1. V2W in I4/mmm, (105) surface: ML-r2SCAN surface energy 3.12 J/m²
2. Au(111)/K2O(111), lattice match 2: ML-r2SCAN+rVV10 with HSE06 band edges (remark: this method failed a lab check) electron barrier 2.56 eV
3. two-layer LuBiSe3 slab: ML-r2SCAN+rVV10 (remark: this method failed a lab check) work of separation 0.282 J/m²
4. Al(Ru) alloy at 400 K: ML-r2SCAN free energy of segregation to grain boundaries -0.49 eV
5. PdPt6Cu in No. 123: ML-r2SCAN estimated band gap 0.00 eV
6. RbBa2(BiO3)Br2 in No. 155: ML-r2SCAN (remark: without LO-TO splitting) highest zone-center phonon 546 cm⁻¹
7. Ru in No. 225, dilute Te impurity: ML-r2SCAN heat of solution from its element 1.51 eV
8. SrCu2SiSe4 in No. 23, nitrogen on the selenium site, defect formation energy minimized over growth conditions: ML-r2SCAN+rVV10 with HSE06 band edges (remark: further charges may be stable) formation energy with Fermi level in mid gap 2.05 eV
9. KAl5O2N4 in No. 119: ML-r2SCAN+rVV10 (remark: without LO-TO splitting) highest zone-center phonon 891 cm⁻¹
10. LaFeO3 in No. 167, lanthanum vacancy: ML-PBE0 (remark: further charges may be stable) transition level above valence band (+1/0) 0.76 eV
11. face-centered cubic Au, dilute Cr impurity: ML-r2SCAN heat of solution from its element -0.25 eV
12. Hf2P2S in No. 164, antisite phosphorus on the sulfur sublattice: ML-r2SCAN with HSE06 band edges (remark: further charges may be stable) transition level above valence band (0/-1) 0.02 eV
13. CuIn5S8 in No. 5: ML-r2SCAN+rVV10 shear modulus 19.7 GPa
14. Sc5Si3 on CdS(0001): ML-r2SCAN with HSE06 band edges (remark: this method failed a lab check) electron barrier -0.39 eV
15. a-Se-Te-Ge (31 at.% Te and 30 at.% Ge, balance Se): ML-r2SCAN (remark: a learned potential made the glass) static dielectric constant 13.8
16. CsCuTiSeS2 in Pnma: ML-GW (G0W0 from r2SCAN) estimated band gap 0.90 eV
17. (100) Li4Cu3Co3Te2O16 surface in No. 5: ML-r2SCAN surface energy 0.99 J/m²
18. a-Si0.603N0.397:H (37 at.% H, density 2.476 g/cm³): ML-r2SCAN+rVV10 (remark: a learned potential made the glass) formation energy -0.37 eV/atom
19. Fe8ClO8F7 in Pmmn: ML-r2SCAN+U+rVV10 bulk modulus 83 GPa
20. BaMgTe2 in No. 11: ML-r2SCAN and r2SCAN+rVV10 static dielectric constant 14.9
21. Zr2TiGe2N6 in No. 2: ML-GW (G0W0 from HSE06) estimated band gap 1.83 eV
22. (10-12) ordered PdTe1.5Se0.5 surface in No. 164: ML-r2SCAN adsorption energy of H by r2SCAN 0.14 eV
23. KLa(IO3)4 in No. 1, barium interstitial: ML-HSE06 (remark: further charges may be stable) transition level above valence band (+1/0) 2.87 eV
24. a-Si15.6Ta8.4Hf8Y6.1O30.9N30.9: ML-r2SCAN with HSE06's shift (remark: a learned potential made the glass; this method failed a lab check) estimated Tauc gap 3.57 eV